Estimates for ideal, clean interfaces

Q: What does ML-estimated r²SCAN+rVV10 give for hexagonal Hf₂S(101̄0)/cubic perovskite RbCaF₃(100) (remark: this method failed a lab check: work of separation)?
A: The work of separation is 0.64 J/m².

Task: estimate the ML-estimated r²SCAN+rVV10 result for I41/amd Sn(110) on P6322 SrTa4O11(10-12) (remark: this method failed a lab check: work of separation).
Answer: work of separation 0.93 J/m²

Task: estimate the ML-estimated r²SCAN+rVV10 result for tetragonal Mo₂N(101)/hexagonal NbAu₂(101̄1).
Answer: work of separation 4.08 J/m²

Q: What does ML-estimated r²SCAN+rVV10 give for tetragonal NbP(001)/tetragonal Cr₅B₃(001)?
A: The work of separation is 4.92 J/m².

Task: estimate the ML-estimated r²SCAN+rVV10 result for hexagonal Y₅Ge₃(101̄0)/tetragonal Sn(101).
Answer: work of separation 2.23 J/m²

Q: What does ML-estimated r²SCAN+rVV10 give for cubic TmMg(110)/tetragonal PaAs₂(001)?
A: The work of separation is 2.21 J/m².

Q: What does ML-estimated r²SCAN+rVV10 give for D0a Cu₃Al(001)/orthorhombic PdGe(101)?
A: The work of separation is 2.71 J/m².

Q: What does ML-estimated r²SCAN+rVV10 give for tetragonal Bi₂O₂Se(101)/thortveitite-type In₂Si₂O₇(110)?
A: The work of separation is 0.64 J/m².